Surrogate-model predictions for materials that may not exist (not calculations)

LiLaS2 in R-3m, rhombohedral
functional: ML-r²SCAN
conduction-band polaron mass: 0.92 m_0

MgAl2TiO6 in R3, rhombohedral
functional: ML-r²SCAN
conduction-band polaron mass: 14.0 m_0